Li3Ca2PaS6 (space group C2/m); ML-r²SCAN; isotopically pure average lattice thermal conductivity at 300 K (r2SCAN, BTE): 2.0 W/(m K)
Ca2NbO6Sb (space group P2_1/m), T/K = 300; ML-r2SCAN+U; lattice thermal conductivity κ_pure of isotopically pure material: 2.6 W/(m K)
FeO4Os (space group P2_12_12), T/K = 300; ML-r2SCAN+U; lattice thermal conductivity κ_pure of isotopically pure material: 12 W/(m K)
CaGa2O16Se4 (space group C2/m), T/K = 300; ML-r²SCAN; lattice thermal conductivity κ_pure of isotopically pure material: 1.6 W/(m K)
Al2ORb2S6Y2 (space group P-31m), temperature: 300; ML-r²SCAN; isotopically pure average lattice thermal conductivity at 300 K (r2SCAN, BTE): 2.9 W/(m K)
Br3La3Lu3NbO10 (space group P2_1/m), T/K = 300; ML-r²SCAN; lattice thermal conductivity κ_pure of isotopically pure material: 2.6 W/(m K)
Cs3GaO3 (space group C2/m), T/K = 300; ML-r2SCAN+U; lattice thermal conductivity κ_pure of isotopically pure material: 0.7 W/(m K)
Ag2BaS3SeSi (space group Cm), T/K = 300; ML-r2SCAN+rVV10; lattice thermal conductivity κ_pure of isotopically pure material: 0.9 W/(m K)
BeF3Na (space group C2/c), T/K = 300; ML-r²SCAN; lattice thermal conductivity κ_pure of isotopically pure material: 1.6 W/(m K)
CrInO6Sr3 (space group R-3c), T/K = 300; ML-r2SCAN+U; lattice thermal conductivity κ_pure of isotopically pure material: 6 W/(m K)
AlMoS3 (space group R-3), at 300 K; ML-r²SCAN; lattice thermal conductivity κ_pure of isotopically pure material: 13 W/(m K)
LaS3Y (space group Pnma), T/K = 300; ML-r2SCAN+rVV10; lattice thermal conductivity κ_pure of isotopically pure material: 2.0 W/(m K)